At the ML-GGA-PBEsol level, the (110) facet of Ca<sub>8</sub>Ag<sub>2</sub>Ga in C2/m, #12 shows an electron work function of 2.72 eV.

According to ML-r²SCAN, the (011) surface of Li2La2Ge3 in Cmcm has an electron work function of 2.98 eV.

At the ML-r²SCAN+rVV10 level, the (211) facet of ThPt<sub>2</sub>CdBi<sub>2</sub> in I-42d, #122 shows an electron work function of 3.96 eV.

At the ML-r²SCAN level, the (010) facet of Y<sub>4</sub>Pd<sub>2</sub>Ga<sub>5</sub> in Pbam, #55 shows an electron work function of 3.62 eV.

According to ML-r²SCAN, the (101) facet of BaSrAg<sub>3</sub>Pt<sub>3</sub> in Pm, #6 has an electron work function of 3.13 eV.

According to ML-r²SCAN+rVV10, the (110) facet of SrIr<sub>2</sub>O<sub>5</sub> in Pm, #6 has an electron work function of 4.66 eV.

According to ML-r²SCAN, the (001) facet of Ca<sub>3</sub>Ga<sub>14</sub>Sn<sub>2</sub> in I4/mmm, #139 has an electron work function of 4.17 eV.

At the ML-r²SCAN level, the (112) facet of YCoRhGe<sub>2</sub> in I-4m2, #119 shows an electron work function of 4.33 eV.

At the ML-r²SCAN level, the (001) surface of SrLaSc8Pd10 in P4/mmm shows an electron work function of 2.13 eV.

According to ML-GGA-PBEsol, the (110) facet of Au<sub>2</sub>Cu<sub>3</sub>Be in Fmm2, #42 has an electron work function of 4.87 eV.

According to ML-r²SCAN+rVV10, the (121) facet of LuIr<sub>3</sub> in Pmmn, #59 has an electron work function of 4.46 eV.

According to ML-r²SCAN, the (02-21) facet of Ca<sub>3</sub>Cu<sub>2</sub>Ga in P-3m1, #164 has an electron work function of 2.73 eV.

According to ML-r²SCAN, the (100) facet of ScMoB<sub>2</sub> in Pnma, #62 has an electron work function of 3.32 eV.

According to ML-r²SCAN, the (100) facet of Ti<sub>4</sub>GeN<sub>2</sub> in Cmcm, #63 has an electron work function of 3.39 eV.

At the ML-r²SCAN level, the (130) facet of CoPtSbS<sub>2</sub> in Cmc2<sub>1</sub>, #36 shows an electron work function of 5.01 eV.

According to ML-GGA-PBEsol, the (01-12) facet of Zr<sub>2</sub>O in P-3m1, #164 has an electron work function of 3.40 eV.